Surrogate-model predictions for known or invented materials

non-crystalline Ge11Te89
functional: ML-r²SCAN+D3
remark: a learned potential made the glass
formation energy: 0.10 eV per atom

non-crystalline Si0.46Al0.29La0.25O0.976N0.503
functional: ML-r²SCAN
remark: a learned potential made the glass
formation energy: -2.52 eV per atom

non-crystalline Ge27Si27Se29S17
functional: ML-r²SCAN+D3
remark: a learned potential made the glass
formation energy: -0.18 eV per atom

non-crystalline Ge35Si18Te21Se26
functional: ML-r²SCAN+D3
remark: a learned potential made the glass
formation energy: -0.03 eV per atom

amorphous Si65Ta26Al9 oxynitride with 28% N
functional: ML-r²SCAN
remark: a learned potential made the glass
formation energy: -2.31 eV per atom

non-crystalline Si0.46Y0.4La0.14O1.459N0.18
functional: ML-r²SCAN
remark: a learned potential made the glass
formation energy: -3.20 eV per atom

non-crystalline Ga56Se44
functional: ML-r²SCAN+D3
remark: a learned potential made the glass
formation energy: -0.52 eV per atom

non-crystalline Sr0.48Si0.42Sc0.1O0.862N0.406
functional: ML-r²SCAN
remark: a learned potential made the glass
formation energy: -2.56 eV per atom

amorphous N74Ta26 oxide
functional: ML-r²SCAN
remark: a learned potential made the glass
formation energy: -1.96 eV per atom

non-crystalline Si25As35Te8Se32
functional: ML-r²SCAN+D3
remark: a learned potential made the glass
formation energy: -0.11 eV per atom

amorphous As40Sb20Te27Se13
functional: ML-r²SCAN+D3
remark: a learned potential made the glass
formation energy: 0.05 eV per atom

non-crystalline Ga15Ge10S75
functional: ML-r²SCAN+D3
remark: a learned potential made the glass
formation energy: -0.26 eV per atom

non-crystalline Ta0.65Sc0.35O1.075N0.717
functional: ML-r²SCAN
remark: a learned potential made the glass
formation energy: -2.23 eV per atom

amorphous Si96Mg4 oxynitride with 21% N
functional: ML-r²SCAN
remark: a learned potential made the glass
formation energy: -2.43 eV per atom

non-crystalline Si0.44Y0.35Al0.21O1.188N0.355
functional: ML-r²SCAN
remark: a learned potential made the glass
formation energy: -2.82 eV per atom

amorphous Si31Sr28Al22Ti19 oxide
functional: ML-r²SCAN
remark: a learned potential made the glass
formation energy: -3.17 eV per atom

non-crystalline Ge22As17S61
functional: ML-r²SCAN+D3
remark: a learned potential made the glass
formation energy: -0.20 eV per atom

non-crystalline 50Al2O3·35.2La2O3·14.8SiO2
functional: ML-r²SCAN
remark: a learned potential made the glass
formation energy: -3.36 eV per atom

non-crystalline Ta0.45Si0.44Al0.11O1.272N0.599
functional: ML-r²SCAN
remark: a learned potential made the glass
formation energy: -2.24 eV per atom

amorphous Ge6Sb7Ga7Se80
functional: ML-r²SCAN+D3
remark: a learned potential made the glass
formation energy: -0.11 eV per atom

non-crystalline Ti0.65Si0.35ON0.667
functional: ML-r²SCAN
remark: a learned potential made the glass
formation energy: -2.12 eV per atom

non-crystalline Si0.37Ta0.31La0.32O1.737N0.172
functional: ML-r²SCAN
remark: a learned potential made the glass
formation energy: -3.04 eV per atom

amorphous La53Si47 oxide
functional: ML-r²SCAN
remark: a learned potential made the glass
formation energy: -3.39 eV per atom

non-crystalline As23Te50Se27
functional: ML-r²SCAN+D3
remark: a learned potential made the glass
formation energy: 0.08 eV per atom

non-crystalline 73.9SiO2·13.6Y2O3·12.5SrO
functional: ML-r²SCAN
remark: a learned potential made the glass
formation energy: -3.19 eV per atom

non-crystalline 65.3Ga2O3·34.7MgO
functional: ML-r²SCAN
remark: a learned potential made the glass
formation energy: -2.35 eV per atom

non-crystalline 71SiO2·25.2Al2O3·3.9Ta2O5
functional: ML-r²SCAN
remark: a learned potential made the glass
formation energy: -2.97 eV per atom

amorphous Si25Sb27Se48
functional: ML-r²SCAN+D3
remark: a learned potential made the glass
formation energy: -0.19 eV per atom

amorphous Si50Ta42Sc8 oxide
functional: ML-r²SCAN
remark: a learned potential made the glass
formation energy: -2.98 eV per atom

non-crystalline Ge23Si15Te15Se47
functional: ML-r²SCAN+D3
remark: a learned potential made the glass
formation energy: -0.19 eV per atom

non-crystalline Si0.81Y0.15Al0.04O1.316N0.393
functional: ML-r²SCAN
remark: a learned potential made the glass
formation energy: -2.55 eV per atom

non-crystalline Ge15As19Se6S60
functional: ML-r²SCAN+D3
remark: a learned potential made the glass
formation energy: -0.15 eV per atom